Calculated results with some random noise added

| crystal | space group | case | functional | remark | complex binding energy with E_F at the valence band's top [eV] |
|---|---|---|---|---|---|
| quartz (SiO2) | P3221 | complex of substitutional F on the O sublattice and N in place of one O atom | approximate HSE06 | F_O–N_O(+1) has rearranged away from the named sites | -0.59 |